1. tetragonal ScNbF$_7$ in I4/mmm, no. 139: ML-r2SCAN+rVV10 m$_h$* 11.1 m_0
2. Tl2HgS2 in P-1: ML-r2SCAN m$_h$* 0.89 m_0
3. orthorhombic dipotassium ditelluride in Pbam, no. 55: ML-r2SCAN+rVV10 m$_h$* 0.76 m_0
4. triclinic YAgF$_6$ in P$\bar{1}$, no. 2: ML-r2SCAN m$_h$* 6.8 m_0
5. cubic K$_2$LiAsF$_6$ in Fm$\bar{3}$m, no. 225: ML-r2SCAN m$_h$* 3.02 m_0
6. AlScF6 in R-3: ML-r2SCAN+U m$_h$* 8.5 m_0
7. hexagonal Cs$_2$KSb in P6$_3$/mmc, no. 194: ML-r2SCAN+rVV10 m$_h$* 2.23 m_0
8. triclinic Na$_3$Cr$_6$GaBi$_2$O$_{24}$ in P1, no. 1: ML-r2SCAN m$_h$* 8.2 m_0
9. triclinic BeCu$_4$P$_{11}$N in P$\bar{1}$, no. 2: ML-r2SCAN m$_h$* 0.66 m_0
10. trigonal FrAgSiF$_6$ in P312, no. 149: ML-r2SCAN m$_h$* 38 m_0
11. tetragonal AgAl$_5$S$_8$ in P$\bar{4}$, no. 81: ML-r2SCAN m$_h$* 2.67 m_0
12. triclinic C$_{22}$H$_{28}$MgN$_2$O$_{10}$ in P$\bar{1}$, no. 2: ML-r2SCAN+rVV10 m$_h$* 11.6 m_0
13. KCuCl3 in C2221: ML-r2SCAN+rVV10 m$_h$* 3.7 m_0
14. Ba2CaNpO6 in C2/m: ML-r2SCAN m$_h$* 17.0 m_0
15. orthorhombic RbNbV$_2$O$_8$ in Pnma, no. 62: ML-r2SCAN m$_h$* 7.8 m_0
16. orthorhombic lithium silicofluoride in Immm, no. 71: ML-r2SCAN m$_h$* 7.1 m_0
17. Li2CaGeO4 in P1: ML-r2SCAN+rVV10 m$_h$* 4.3 m_0
18. orthorhombic K$_4$Na$_5$Li$_6$Fe$_5$F$_{30}$ in Fmm2, no. 42: ML-r2SCAN m$_h$* 19.5 m_0
19. orthorhombic RbU$_2$O$_4$F$_5$ in Cmcm, no. 63: ML-r2SCAN m$_h$* 5.7 m_0
20. monoclinic Cs$_2$Li$_2$IBrCl$_2$ in C2/m, no. 12: ML-r2SCAN+rVV10 m$_h$* 2.22 m_0
21. rhombohedral Ba$_2$Tl$_2$MgTi$_3$O$_{12}$ in R$\bar{3}$m, no. 166: ML-r2SCAN m$_h$* 2.37 m_0
22. monoclinic Rb$_3$NaCr$_2$O$_8$ in P2$_1$, no. 4: ML-r2SCAN m$_h$* 19.0 m_0
23. tetragonal AlVWO$_6$ in P4$_2$nm, no. 102: ML-r2SCAN+U m$_h$* 12.9 m_0
24. rhombohedral InGeI$_3$ in R3c, no. 161: ML-r2SCAN+rVV10 m$_h$* 0.44 m_0